crystal & theory & remark & electron barrier height [eV] \\
\hline
amorphous Sc0.8Si0.2S1.6 on 4H-SiC & ML-r2SCAN with hybrid band edges & a learned potential made the glass; this method failed a lab check & 0.51 \\